Calculated results with some random noise added

1. monoclinic ZrO2 (P21/c, No. 14), magnesium at the zirconium position adjacent to nitrogen at the oxygen position: approximate hybrid DFT (HSE06) (remark: Mg_Zr–N_O(+5) has rearranged away from the named sites; Mg_Zr–N_O(+5) may not be converged) Ec − ε(5+/3+) 4.51 eV
2. sapphire (Al2O3), zinc at the aluminum position adjacent to zirconium at the aluminum position: approximate hybrid DFT (HSE06) ε(0/−) − Ev 7.02 eV
3. monoclinic HfO2 (P21/c, No. 14), zirconium at the hafnium position adjacent to a vacancy on the oxygen sublattice: approximate hybrid DFT (HSE06) complex binding energy (positive means attraction) for (Zr_Hf-V_O)⁰ from Zr_Hf⁰ + V_O⁰ 0.04 eV
4. diamond cubic Si (Fd-3m, No. 227), substitutional boron dopant adjacent to an interstitial manganese atom: approximate hybrid DFT (HSE06) complex binding energy (positive means attraction) for neutral defects 1.54 eV
5. wurtzite GaN (P63mc), Cd on Ga's site next to Zn on Ga's site: approximate hybrid DFT (HSE06) complex binding energy (positive means attraction) for (Cd_Ga-Zn_Ga)²⁻ from Cd_Ga⁻ + Zn_Ga⁻ -0.35 eV
6. 4H-SiC, scandium at the silicon position adjacent to vanadium at the silicon position: approximate hybrid DFT (HSE06) complex binding energy (positive means attraction) for (Sc_Si-vanadium_Si)⁺ from Sc_Si⁰ + vanadium_Si⁺ 0.65 eV
7. monoclinic InGaZnO4 (P2/m, No. 10), iron interstitial migration, ordered crystalline, +2 charge state, unpaired electrons: 4: approximate hybrid DFT (HSE06) [0 1 0] migration barrier 0.64 eV
8. monoclinic HfZrO4 (Pc, No. 7), tungsten at the hafnium position adjacent to a vacancy on the zirconium sublattice, ordered arrangement of the alloy atoms: approximate hybrid DFT (HSE06) (remark: v_Zr can rearrange into a lower defect; a level of W_Hf–v_Zr may be missing) complex binding energy (positive means attraction) for (W_Hf-V_Zr)⁰ from W_Hf²⁺ + V_Zr²⁻ 1.15 eV